fcc Au(111)/rhombohedral CaCO3(10-11) was studied in ML-r2SCAN+rVV10 with HSE06 band edges (remark: this method failed a lab check), where its electron barrier equals 4.5 eV. K2W4O13 (dipotassium tetratungstate) in C2/m was studied in ML-r2SCAN, where its hole mass equals 4 m_e. wurtzite-structured ZnO(11−20) with a NiAl(110) overlayer was studied in ML-r2SCAN+rVV10 (remark: this method failed a lab check), where its work of separation equals 1.6 J/m². Cs3Sb2I9 (caesium antimony iodide) in P-3m1 was studied in ML-r2SCAN+rVV10, where its hole mass equals 0.8 m_e. Within ML-r2SCAN, Be2VN3 in Cmc21 is found to have a mean lattice thermal conductivity with one isotope of each element at 300 K by the Boltzmann equation in r2SCAN of 50 W/(m K). Within ML-r2SCAN, La12Ni5Ga in Immm is found to have a plasma frequency of 1.9 eV. Ti0.48Ba0.45Hf0.07O1.55 glass was studied in ML-r2SCAN (remark: a learned potential made the glass), where its static dielectric constant equals 16. A neutral Te vacancy (V(Te)) in Ba2GeTe4 in P21/m (at the Te-rich extreme) was studied in ML-r2SCAN+rVV10, where its formation energy equals 1.1 eV. Within ML-r2SCAN, a neutral Sr vacancy (V(Sr)) in Sr4RuO6 in R-3c (at the Sr-rich extreme) is found to have a formation energy of 4.3 eV. The (112) surface of K3MoF8 in C2/c (from the bulk band edges) was studied in ML-HSE06, where its ionization energy equals 7.0 eV. In2VTe3 in P21/m was studied in ML-r2SCAN, where its shear modulus equals 12 GPa. Within ML-r2SCAN+rVV10 with HSE06 band edges, monolayer α-In2Se3 (octahedral In down) on Mo(100) (remark: this method failed a lab check) is found to have an electron barrier of 0.1 eV. Within ML-r2SCAN+rVV10, cubic NiAl(110) on top of Heusler Co2MnGe(110) (remark: this method failed a lab check) is found to have a work of separation of 3.8 J/m². Ba-site La (La(Ba)) in BaZnV2O7 (barium zinc divanadate) in P-1 (in the growth limit that most favours this defect) was studied in ML-r2SCAN with HSE06 band edges (remark: further charges may be stable), where its formation energy with Fermi level in mid gap equals -0.3 eV. Within ML-r2SCAN+U, CsAu(CO3)2 in Pmm2 is found to have a hole mass of 4 m_e. Within ML-r2SCAN, Ag with Cr in solid solution (750 K) is found to have a free energy of segregation to grain boundaries of 0.0 eV.